Surrogate-model predictions

Within ML-predicted r2SCAN+rVV10, Zr₂Ni(110)/OsSb₂(110) (remark: this method failed a lab check: work of separation) is found to have an ideal work of separation (W_sep) of 3.2 J/m^2.

AuBr(001)/KDyS₂(0001) was studied in ML-predicted r2SCAN+rVV10, where its ideal work of separation (W_sep) equals 0.3 J/m^2.

Within ML-predicted r2SCAN+rVV10, a Cu(111) coating on Al-ended V₂AlC(0001) (remark: this method has passed no lab check, and failed one on pairs that react) is found to have a separation work of 3.5 J/m^2.

Within ML-predicted r2SCAN+rVV10, Imma Ca3GeO(110) on R-3m YOF(01-12) is found to have an ideal work of separation (W_sep) of 1 J/m^2.

Mo(110)/hexagonal La(0001) was studied in ML-predicted r2SCAN+rVV10, where its ideal work of separation (W_sep) equals 3.1 J/m^2.

Within ML-predicted r2SCAN+rVV10, MgF₂(100)/ZrSe₃(001) is found to have an ideal work of separation (W_sep) of 0.2 J/m^2.

AlB2-type YSi₂(112̄0)/KErS₂(0001) was studied in ML-predicted r2SCAN+rVV10 (remark: this method failed a lab check: work of separation), where its ideal work of separation (W_sep) equals 0.4 J/m^2.

Within ML-predicted r2SCAN+rVV10, La₁₀Si₈O₃(101̄0)/NbIr(101) is found to have an ideal work of separation (W_sep) of 3.1 J/m^2.

F-43m LiZnP(110) on Fm-3m Rb2Se(110) was studied in ML-predicted r2SCAN+rVV10, where its ideal work of separation (W_sep) equals 0.6 J/m^2.

P4/nmm HfSiS(001) on I4/mcm BaTe2(101) was studied in ML-predicted r2SCAN+rVV10 (remark: this method failed a lab check: work of separation), where its ideal work of separation (W_sep) equals 0.4 J/m^2.

PaAs(100)/VRh₃(110) was studied in ML-predicted r2SCAN+rVV10, where its ideal work of separation (W_sep) equals 4 J/m^2.

Within ML-predicted r2SCAN+rVV10, rhombohedral CuAlO₂(011̄2)/AuBr(001) is found to have an ideal work of separation (W_sep) of 0.3 J/m^2.

Within ML-predicted r2SCAN+rVV10, Ca₂Si(001)/MgWO₄(110) is found to have an ideal work of separation (W_sep) of 1.6 J/m^2.

Within ML-predicted r2SCAN+rVV10, Cu(111) on SiC(10−10) (4H structure) (remark: this method failed its lab check) is found to have a separation work of 2.9 J/m^2.

Within ML-predicted r2SCAN+rVV10, TiTe₂(0001)/MoO₃(100) (remark: this method failed a lab check: work of separation) is found to have an ideal work of separation (W_sep) of 0.2 J/m^2.

Within ML-predicted r2SCAN+rVV10, Sb(0001) on TiAl-ended Ti3AlC(111) (antiperovskite structure) (remark: this method has passed no lab check, and failed one on pairs that react) is found to have a separation work of 1.9 J/m^2.

Within ML-predicted r2SCAN+rVV10, Ni₃Sn₄(001)/SrHCl(001) (remark: this method failed a lab check: work of separation) is found to have an ideal work of separation (W_sep) of 0.3 J/m^2.

Ba₂Nb₅O₉(001)/ZrC(100) was studied in ML-predicted r2SCAN+rVV10, where its ideal work of separation (W_sep) equals 1.3 J/m^2.

Within ML-predicted r2SCAN+rVV10, Zr(0001)/FeAl₆(111) is found to have an ideal work of separation (W_sep) of 3.3 J/m^2.

Within ML-predicted r2SCAN+rVV10, Pt₃Ge(101)/SrHCl(001) (remark: this method failed a lab check: work of separation) is found to have an ideal work of separation (W_sep) of 0.5 J/m^2.

Within ML-predicted r2SCAN+rVV10, a Cd(0001) coating on HfN(110) (remark: this method has passed no lab check, and failed one on pairs that react) is found to have a separation work of 2.1 J/m^2.

Within ML-predicted r2SCAN+rVV10, ZrH₂(101)/ScS(100) is found to have an ideal work of separation (W_sep) of 1 J/m^2.

Within ML-predicted r2SCAN+rVV10, Ti₆O(0001)/BaSnF₆(112̄0) (remark: this method failed a lab check: work of separation) is found to have an ideal work of separation (W_sep) of 3.4 J/m^2.

a Cd(0001) coating on TaC(001) was studied in ML-predicted r2SCAN+rVV10 (remark: this method has passed no lab check, and failed one on pairs that react), where its separation work equals 1.1 J/m^2.